crystal; symmetry; theory; ρλ product along the least favorable axis [×10⁻¹⁶ Ω m²]
ScFe2SiN; Cmcm; ML-r2SCAN meta-GGA; 52